Estimated by a model fitted to DFT

surrogate HSE06 hybrid DFT predicts that Co in an interstitial position adjacent to Zr on the Al site (Co_i–Zr_Al) in theta-alumina [C2/m, #12] has an E_b (positive means attraction) for Zr_Al^{-} + Co_i^{0} -> (Zr_Al-Co_i)^{-} of 1.14 eV.
ML-HSE06 hybrid DFT predicts that B on In's site next to W on In's site in zinc-blende InP [F-43m] (remark: shallow levels aren't counted) has an E(3+/2+) - E_VBM of 0.39 eV.
ML-HSE06 hybrid DFT gives a Zr interstitial adjacent to Lu on the Zr site (Zr_i–Lu_Zr) in monoclinic zirconia [P21/c, #14] (remark: shallow levels aren't counted) an E(+/0) - E_VBM of 4.41 eV.
estimated HSE06 hybrid DFT gives interstitial Ti diffusion in zincblende zinc selenide (2+ charge state) a migration barrier of 1.26 eV.
ML-estimated HSE06 hybrid DFT predicts that W on the Sr site adjacent to Mo on the Sr site (W_Sr–Mo_Sr) in antiferrodistortive strontium titanate (remark: shallow levels aren't counted) has an E_CBM - E(+/0) of 0.24 eV.
ML-predicted HSE06 hybrid DFT gives Y on the Ga site adjacent to Li on the Ga site (Y_Ga–Li_Ga) in wurtzite gallium nitride an E_b (positive means attraction) for neutral defects of 0.35 eV.
ML-predicted HSE06 hybrid DFT predicts that interstitial Sb diffusion in bixbyite scandium oxide (1- charge state) has a migration barrier of 1.38 eV.
surrogate HSE06 hybrid DFT gives N in an interstitial position adjacent to Ag on the C site (N_i–Ag_C) in 4H-silicon carbide [P63mc, #186] (remark: shallow levels aren't counted) an E(2+/+) - E_VBM of 0.44 eV.
ML-r2SCAN meta-GGA gives interstitial Mn diffusion in rutile titanium dioxide (3+ charge state) a migration barrier of 1.02 eV.
ML-HSE06 hybrid DFT gives an O vacancy adjacent to N on the O site (V_O–N_O) in polar orthorhombic hafnium oxide [Pca21, #29] an E_b (positive means attraction) for N_O^{-} + V_O^{2-} -> (N_O-V_O)^{3-} of -0.12 eV.
estimated HSE06 hybrid DFT gives C on O's site next to a vacancy of In in bixbyite In2O3 [Ia-3] an E_b (positive means attraction) for C_O^{2+} + V_In^{0} -> (C_O-V_In)^{2+} of 6.47 eV.
surrogate r2SCAN meta-GGA gives interstitial Ge diffusion in rhombohedral lanthanum aluminate (neutral charge state) a migration barrier of 1.01 eV.
ML-HSE06 hybrid DFT predicts that Cu in an interstitial position adjacent to Nb on the Y site (Cu_i–Nb_Y) in bixbyite yttrium oxide (remark: shallow levels aren't counted) has an E(+/−) - E_VBM of 4.8 eV.
ML-estimated HSE06 hybrid DFT predicts that Zn on the Si site adjacent to C on the O site (Zn_Si–C_O) in α-quartz silica [P3221, #154] has an E_b (positive means attraction) for neutral defects of 5.28 eV.
surrogate r2SCAN meta-GGA predicts that interstitial vanadium diffusion in rutile germanium dioxide (2+ charge state) has a migration barrier of 1.12 eV.
estimated HSE06 hybrid DFT gives I on the O site adjacent to As on the Zn site (I_O–As_Zn) in wurtzite zinc oxide an E_b (positive means attraction) for As_Zn^{3+} + I_O^{+} -> (As_Zn-I_O)^{4+} of -1.59 eV.
ML-HSE06 hybrid DFT predicts that Cl in an interstitial position adjacent to Be on the Mg site (Cl_i–Be_Mg) in magnesium oxide (MgO) [Fm-3m, #225] has an E_b (positive means attraction) for Fermi level at the valence band maximum of 0.87 eV.
ML-HSE06 hybrid DFT gives Na in an interstitial position adjacent to W on the Mo site (Na_i–W_Mo) in 2H-molybdenum disulfide an E_b (positive means attraction) for neutral defects of -0.1 eV.
ML-estimated HSE06 hybrid DFT predicts that an As vacancy adjacent to an As-on-Ga antisite defect (V_As–As_Ga) in zincblende gallium arsenide [F-43m, #216] has an E_b (positive means attraction) for Fermi level at the conduction band minimum of 1.39 eV.
ML-HSE06 hybrid DFT predicts that Mn in an interstitial position adjacent to Cl on the N site (Mn_i–Cl_N) in hexagonal boron nitride (remark: shallow levels aren't counted) has an E(2+/+) - E_VBM of 2.07 eV.
ML-estimated HSE06 hybrid DFT gives a substitutional La impurity adjacent to a substitutional Al impurity (La_Ge–Al_Ge) in alpha-germanium an E_b (positive means attraction) for neutral defects of 0.91 eV.
surrogate HSE06 hybrid DFT predicts that interstitial P diffusion in orthorhombic disilicon dinitride oxide (neutral charge state) has a migration barrier of 1.03 eV.
ML-r2SCAN meta-GGA predicts that Cu migration by the vacancy mechanism in NiSi [Pnma] (orthorhombic, on Si's site, paired with a vacancy of Si) has a migration barrier of 1.68 eV.
surrogate HSE06 hybrid DFT gives B on Hf's site next to Zr on Si's site in HfSiO4 [I41/amd] (remark: shallow levels aren't counted) an E(3−/4−) - E_VBM of 7.15 eV.